# Estimates from a network trained on simulations for possibly hypothetical materials

1. NbSN (space group No. 11): ML-r2SCAN + spin-orbit coupling conduction-band spin splitting Δ_c 0 meV
2. Na2GeS3 (space group Cmc21): ML-HSE estimated smallest direct band-gap energy E_g,dir 3.6 eV